crystal	space group	system	functional	remark	result
SrBa3S4	Cmmm, no. 65	-	ML-r²SCAN+rVV10	-	mean electron mass 0.4 electron masses
cadmium carbodiimide	I-42d, no. 122	nitrogen-on-cadmium antisite (NCd)	ML-r²SCAN with HSE06 band edges	further charges may be stable	transition level above valence band (0/-1) 1.2 eV
Sn16Ag6La3Sr3	P1, no. 1	-	ML-r2SCAN	-	estimated band gap 0.0 eV
aluminum tantalum oxide glass (Al0.59Ta0.41O1.91)	-	-	an ML model of a learned potential	-	density 5.2 g/cm³
Co3FeGa8Se4S12	P-1, no. 2	-	ML-HSE06	-	electronic permittivity 5.9
Pt2Sn2Y2Sr2O13	Fd-3m, no. 227	-	ML-r²SCAN+rVV10	-	estimated band gap 2.3 eV
Gd6PuNpAl2O17	P-1	-	ML-r²SCAN0	-	energy of formation -3.6 eV per atom
Cs4Zn7Sn6Sb10	R3c	-	ML-HSE06	-	energy of formation -0.3 eV per atom
amorphous Al2O3 covered by crystalline MoTaN2, with 7 O/nm² at the interface	-	-	ML-r2SCAN	a learned potential made the glass; this method failed a lab check	effective work function 5.6 eV
Ga4Ge3	C2/m	(10-1) surface	ML-r2SCAN	-	work function 4.5 eV
pyrochlore Pt2Gd2O7	-	neutral oxygen vacancy defect (VO), O-rich	ML-r2SCAN	-	defect formation energy 3.1 eV
tetragonal WSi2(001) on top of trigonal GeO2(10-11)	-	-	ML-r²SCAN+rVV10	this method failed a lab check	work of separation 2.3 J/m²
C28H40NiO2As2	P-1, no. 2	-	ML-r²SCAN+rVV10	-	energy of formation -0.1 eV per atom
1L-GaS/CoSi2(111)	-	-	ML-r²SCAN+rVV10 with HSE06 band edges	this method failed a lab check	electron barrier 1.6 eV
amorphous Cu75Pb25	-	-	ML-r2SCAN	a learned potential made the glass	density 9.4 g/cm³
1L-MoSi2N4/TiSe2	-	-	ML-r²SCAN+rVV10 with HSE06 band edges	this method failed a lab check	electron barrier 1.8 eV
Ni5Ga3/β-Ga2O3(100) interface	-	-	ML-r²SCAN with HSE06 band edges	this method failed a lab check	electron barrier 0.4 eV
Ta-B-Ti glass (41 at.% B and 11 at.% Ti, balance Ta)	-	-	ML-r2SCAN	a learned potential made the glass	density 12.3 g/cm³
junction between MgS0.8125Se0.1875 and GaAs0.5P0.5 grown on In0.625Ga0.375P(001)	-	-	ML-HSE06 + spin-orbit coupling	this method failed a lab check	electron barrier from the first layer into the second -0.3 eV
Ti2AlO	I4/mmm	neutral Al vacancy, Al-rich	ML-r2SCAN	-	defect formation energy 2.3 eV
Te-S-La glass (29 at.% S and 24 at.% La, balance Te)	-	-	ML-r2SCAN	a learned potential made the glass	static dielectric constant 27
cubic CoSi(100) on top of cubic KMnF3(110)	-	-	ML-r²SCAN+rVV10	this method failed a lab check	work of separation 0.9 J/m²
Li2CrSe4 homobilayer	-	-	ML-r²SCAN+rVV10	this method failed a lab check	work of separation 0.30 J/m²
glassy W-Sc-La-Zr (14 at.% Sc, 12 at.% La and 4 at.% Zr, balance W)	-	-	ML-r2SCAN	a learned potential made the glass; the modulus is about 15% above a fully relaxed glass's	Young's modulus 102 GPa